Calculated results with some random noise added

[approximate DFT-HSE06] alpha-aluminum(III) oxide, Si-Si pair (Si_Al–Si_Al): pairing energy (Si_Al (q = -1) + Si_Al (q = -1) ⇌ (Si_Al–Si_Al) (q = -2), positive means attraction) = 1.46 eV
[approximate DFT-HSE06] GaSb (gallium(III) antimonide), Ga-Be pair (Ga_Sb–Be_Ga): pairing energy (Fermi energy at mid-gap, positive means attraction) = -0.88 eV
[approximate DFT-HSE06] ferroelectric orthorhombic hafnium(IV) oxide, Y-Y pair (Y_Hf–Y_Hf) (remark: the host may rearrange around Y_Hf–Y_Hf(+2); the host may rearrange around Y_Hf–Y_Hf(+1)): transition level ε(+/2+) measured from the VBM = 0.68 eV
[approximate DFT-r2SCAN] anatase titanium(IV) oxide (I4₁/amd), interstitial Ga diffusion, charge state +3: E_mig for 3D diffusion = 1.13 eV
[approximate DFT-HSE06] rutile GeO2 (P42/mnm), Si on Ge's site next to interstitial H: pairing energy (neutral pair from neutral constituents, positive means attraction) = 0.69 eV
[approximate DFT-HSE06] AlN (aluminium nitride), N-N pair (Nᵢ–Nᵢ): pairing energy (Nᵢ (q = -1) + Nᵢ (q = -1) ⇌ (Nᵢ–Nᵢ) (q = -2), positive means attraction) = 0.08 eV
[approximate DFT-HSE06] monoclinic HfZrO₄ (hafnium zirconate) (Pc), Ta-Mg pair (Ta_Hf–Mg_Hf), long-range-ordered alloy: transition level ε(2-/-) measured from the VBM = 5.35 eV
[approximate DFT-HSE06] alpha-quartz silicon(IV) oxide (P3₂21), As at the Si position (As_Si): transition level ε(-/+) measured from the VBM = 4.76 eV
[approximate DFT-HSE06] β-gallium sesquioxide, Mg-C pair (Mg_Ga–C_O) (remark: the host may rearrange around C_O–Mg_Ga(+1)): transition level ε(0/+) measured from the VBM = 2.93 eV
[approximate DFT-HSE06] diamond cubic Si (Fd-3m), Se on Si's site next to Te on Si's site: transition level ε(+/2+) measured from the VBM = 0.67 eV
[approximate DFT-HSE06] hafnon (hafnium(IV) silicate), Si-N pair (Si_Hf–N_O): pairing energy (N_O (q = 0) + Si_Hf (q = 0) ⇌ (N_O–Si_Hf) (q = 0), positive means attraction) = 0.88 eV
[approximate DFT-HSE06] 4H-carborundum, vanadium at the Si position neighboring a C antisite on the Si site: transition level ε(-/0) measured from the VBM = 1.92 eV